Machine-learning estimates, not calculations

With estimated HSE06, we obtain for the 1NN complex of substitutional Y on the Ca site with substitutional Ti on the Ca site in CaF2 (Fm-3m) a binding energy with pair and constituents neutral of 0.63 eV.
With surrogate HSE06, we obtain for the Sr_Y substitutional defect as a nearest neighbour of the Fe_Y substitutional defect in cubic Y2O3 (Ia-3) a binding energy for E_F pinned at mid-gap of 0.24 eV.
Calculations on a Ga_Ti substitution next to Mo on the Ti site in antiferrodistortive SrTiO3 with estimated HSE06 yield a reaction energy gain for Ga_Ti(-1) + Mo_Ti(+2) → Ga_Ti–Mo_Ti(+1) of 0.09 eV.
With ML-HSE06, we obtain for the Cl_C-O_C complex in 3C-SiC a binding energy for all-neutral constituents of 1.1 eV.
Calculations on a nearest-neighbor pair of a P_O substitution and In in place of one Zn atom in B4 ZnO with surrogate HSE06 yield a binding energy (attraction positive) for In_Zn(+1) + P_O(+1) → In_Zn–P_O(+2) of -0.43 eV.
With ML-HSE06, we obtain for a single Li atom replacing Be as a nearest neighbour of the O vacancy in wurtzite BeO a binding energy at E_F = the valence band's top of 1.41 eV.
With ML-HSE06, we obtain for As on Ti's site next to interstitial N in anatase TiO2 (I41/amd) a fixed-charge binding energy for As_Ti(-1) + N_i(-1) → As_Ti–N_i(-2) of 0.47 eV.
With surrogate HSE06, we obtain for the nearest-neighbour configuration of Ru substituting for Ge and the V_Ge defect in diamond-cubic Ge an association energy for Ru_Ge(0) + v_Ge(-2) → Ru_Ge–v_Ge(-2) of 2.28 eV.